Machine-learning estimates, not calculations

crystal & space group & system & method & migration barrier [eV] \\
\hline
zircon-type HfSiO4 & - & C hopping between interstitial positions, 2+ charge state & surrogate HSE06 & 1.92 \\
cuprite Cu2O & - & Bi hopping between interstitial positions, 5+ charge state & surrogate r²SCAN & 1.32 \\
α-quartz SiO2 & - & Sb hopping between interstitial positions, 5+ charge state & ML-predicted HSE06 & 1.48 \\
bulk 2H-WS2 & - & As hopping between interstitial positions, 3+ charge state & ML-estimated r²SCAN & 1.36 \\
4H-SiC & - & Hf hopping between interstitial positions, 1+ charge state & ML-r²SCAN & 2.11 \\
bixbyite Y2O3 & - & O-vacancy-assisted migration of O-site S, 2+ charge state & surrogate HSE06 & 1.88 \\
TaN & P-6m2 & Cr migration by the vacancy mechanism, WC-type, on N's site, paired with a vacancy of N & ML-predicted r²SCAN & 4.89 \\
rocksalt MgO & - & Mg-vacancy-assisted migration of Mg-site B, 1- charge state & ML-estimated HSE06 & 2.14 \\
zincblende GaAs & - & As-vacancy-assisted migration of As-site F, 3+ charge state & ML-estimated r²SCAN & 2.27 \\
diamond-cubic Si & - & Ge hopping between interstitial positions, 1+ charge state & ML-r²SCAN & 0.79 \\
bixbyite Sc2O3 & - & O-vacancy-assisted migration of O-site Br, 3+ charge state & ML-predicted r²SCAN & 2.05 \\
Ru & P63/mmc & Al migration by the vacancy mechanism, hcp, on Ru's site, paired with a vacancy of Ru & ML-r²SCAN & 2.1 \\
wurtzite BeO & - & Zr hopping between interstitial positions, neutral charge state & surrogate r²SCAN & 1.73 \\
zincblende GaP & - & Au hopping between interstitial positions, 1+ charge state & ML-estimated r²SCAN & 0.51 \\
SnO2 & P42/mnm & Sb migration by the interstitial mechanism, rutile, charge +1 & ML-estimated HSE06 & 0.78 \\
ordered zincblende Si0.5Ge0.5 & - & Co hopping between interstitial positions, neutral charge state & ML-r²SCAN & 0.42 \\
zincblende ZnS & - & Zn-vacancy-assisted migration of Zn-site Si, 2- charge state & ML-estimated r²SCAN & 1.67 \\
monoclinic ZrO2 & - & Zr-vacancy-assisted migration of Zr-site Mn, 1- charge state & estimated r²SCAN & 2.91 \\
wurtzite ZnO & - & Zn-vacancy-assisted migration of Zn-site Cu, 3- charge state & estimated r²SCAN & 1.18 \\
zincblende BAs & - & Cr hopping between interstitial positions, neutral charge state & ML-predicted HSE06 & 2.29 \\
zincblende CdTe & - & Ge hopping between interstitial positions, neutral charge state & ML-estimated r²SCAN & 0.55 \\
Si2N2O & Cmc21 & W migration by the interstitial mechanism, orthorhombic, charge 0 & ML-HSE06 & 1.01 \\
fluorite-type CaF2 & - & Sb hopping between interstitial positions, 1+ charge state & ML-r²SCAN & 1.11 \\
ordered crystalline InGaZnO4 & - & Ar hopping between interstitial positions, neutral charge state & ML-estimated HSE06 & 1.02 \\
ZrN & Fm-3m & Cl migration by the vacancy mechanism, rock-salt, on N's site, paired with a vacancy of N & ML-r²SCAN & 3.64 \\
rutile TiO2 & - & Ti-vacancy-assisted migration of Ti-site Be, 6- charge state & estimated r²SCAN & 1.42 \\
Ta & Im-3m & C migration by the vacancy mechanism, bcc, on Ta's site, paired with a vacancy of Ta & surrogate r²SCAN & 1.64 \\
polar orthorhombic HfO2 & - & As hopping between interstitial positions, 1+ charge state & surrogate r²SCAN & 1.39 \\
wurtzite GaN & - & Ni hopping between interstitial positions, 1+ charge state & ML-predicted r²SCAN & 0.81 \\
zincblende ZnTe & - & In hopping between interstitial positions, 3+ charge state & ML-predicted HSE06 & 1.15 \\
C54 TiSi2 & - & Si-vacancy-assisted migration of Si-site Mn & estimated r²SCAN & 1.25 \\
diamond-cubic Ge & - & Ge-vacancy-assisted migration of Ge-site Ca, 2- charge state & estimated r²SCAN & 1.88 \\